Surrogate-model predictions

formula; theory; remark; result
Ru (101̄1) (P6₃/mmc) grown on Ba₃P₂O₈ (0001) (R3̄m); ML-estimated r2SCAN+rVV10; this method failed a lab check: work of separation; work of separation per unit area 0.8 J/m2
Cu₆Sn₅ (001) (C2/c) grown on Pm (0001) (P6₃/mmc); ML-estimated r2SCAN+rVV10; -; work of separation per unit area 2.7 J/m2
Pm-3m NbO(100) on Pmna PdP2O6(010); ML-estimated r2SCAN+rVV10; this method failed a lab check: work of separation; work of separation per unit area 1.9 J/m2
YPt₃ (110) (Pm3̄m) grown on Ag (110) (Fm3̄m); ML-estimated r2SCAN+rVV10; -; work of separation per unit area 3.6 J/m2
NdHg (100) (Pm3̄m) grown on HfO₂ (100) (P4₂/nmc); ML-estimated r2SCAN+rVV10; this method failed a lab check: work of separation; work of separation per unit area 1.7 J/m2
MgAl₂O₄ (100) (Fd3̄m) grown on BaMg₂Sb₂ (0001) (P3̄m1); ML-estimated r2SCAN+rVV10; -; work of separation per unit area 1.5 J/m2
Mg (0001) in contact with Ta₂O₅ (111); ML-estimated r2SCAN+rVV10; this method failed a lab check: a work of adhesion's change between two substrates; interface separation energy 1.1 J/m2
CrI₃ (0001) (R3̄) grown on CaIn₂P₂ (0001) (P6₃/mmc); ML-estimated r2SCAN+rVV10; -; work of separation per unit area 0.5 J/m2
LaMg₂ (100) (Fd3̄m) grown on TiN (100) (Fm3̄m); ML-estimated r2SCAN+rVV10; -; work of separation per unit area 1.8 J/m2
ZrRu (100) (Pm3̄m) grown on Cu₃Sn (100) (Pmmn); ML-estimated r2SCAN+rVV10; -; work of separation per unit area 3.4 J/m2
NaInS₂ (101̄1) (R3̄m) grown on Pr₂O₃ (0001) (P3̄m1); ML-estimated r2SCAN+rVV10; -; work of separation per unit area 0.7 J/m2
Ti₃AlN (110) (Pm3̄m) grown on AuI (001) (P4₂/ncm); ML-estimated r2SCAN+rVV10; this method failed a lab check: work of separation; work of separation per unit area 2.1 J/m2
MoB (001) (I4₁/amd) grown on CoB (001) (Pnma); ML-estimated r2SCAN+rVV10; -; work of separation per unit area 4.8 J/m2
ZrGe₂ (010) (Cmcm) grown on Ru (0001) (P6₃/mmc); ML-estimated r2SCAN+rVV10; -; work of separation per unit area 4 J/m2
Tc (0001) (P6₃/mmc) grown on SrAl₄O₇ (100) (C2/c); ML-estimated r2SCAN+rVV10; this method failed a lab check: work of separation; work of separation per unit area 1.1 J/m2
Co₂MnSi (111) (Fm3̄m) grown on V₃Sn (110) (Pm3̄n); ML-estimated r2SCAN+rVV10; -; work of separation per unit area 5.5 J/m2
Pb (001) in contact with MgWO₄ (010); ML-estimated r2SCAN+rVV10; this method failed a lab check: a work of adhesion's change between two substrates; interface separation energy 0.3 J/m2
YIr₂ (111) (Fd3̄m) grown on HgCdTe₂ (100) (P4̄m2) [zincblende (110)]; ML-estimated r2SCAN+rVV10; this method failed a lab check: work of separation; work of separation per unit area 2.2 J/m2
Sn (101) (I4₁/amd) grown on SrNiF₆ (112̄0) (R3̄m); ML-estimated r2SCAN+rVV10; this method failed a lab check: work of separation; work of separation per unit area 1.9 J/m2
TbZn (100) (Pm3̄m) grown on Ta₅Si₃ (110) (I4/mcm); ML-estimated r2SCAN+rVV10; -; work of separation per unit area 3.6 J/m2
W₂B (211) (I4/mcm) grown on NbRu (111) (P4/mmm); ML-estimated r2SCAN+rVV10; -; work of separation per unit area 5.3 J/m2
Pd₂₀Te₇ (011̄2) (R3̄) grown on ScRh₃ (100) (Pm3̄m); ML-estimated r2SCAN+rVV10; -; work of separation per unit area 3.3 J/m2
Pm-3m CuAu3(111) on Fd-3m LaRu2(111); ML-estimated r2SCAN+rVV10; -; work of separation per unit area 2.7 J/m2
P-31c Ti3O(0001) on Pm-3m TiRe(110); ML-estimated r2SCAN+rVV10; -; work of separation per unit area 5.1 J/m2
Ti₂AlC (0001) (P6₃/mmc) grown on HoS (100) (Fm3̄m); ML-estimated r2SCAN+rVV10; -; work of separation per unit area 2.3 J/m2
Fe (111) (Im3̄m) grown on CoSn₂ (110) (I4/mcm); ML-estimated r2SCAN+rVV10; -; work of separation per unit area 3.1 J/m2
NiAs (101̄1) (P6₃/mmc) grown on Mo₃Si (111) (Pm3̄n); ML-estimated r2SCAN+rVV10; -; work of separation per unit area 3.9 J/m2
RbHoO₂ (101̄1) (R3̄m) grown on CdTe (110) (F4̄3m); ML-estimated r2SCAN+rVV10; -; work of separation per unit area 0.6 J/m2
Al (111) (Fm3̄m) grown on Li₂ZrF₆ (101̄0) (P3̄1m); ML-estimated r2SCAN+rVV10; this method failed a lab check: work of separation; work of separation per unit area 0.2 J/m2
Sc₃InN (100) (Pm3̄m) grown on TbZn (100) (Pm3̄m); ML-estimated r2SCAN+rVV10; -; work of separation per unit area 2.4 J/m2
Zn (0001) in contact with Si-terminated Mo₃Si (110); ML-estimated r2SCAN+rVV10; this method has passed no lab check, and failed one on pairs that react; interface separation energy 1.9 J/m2
Mg (0001) in contact with Na₂O (111); ML-estimated r2SCAN+rVV10; this method failed a lab check: a work of adhesion's change between two substrates; interface separation energy 0.3 J/m2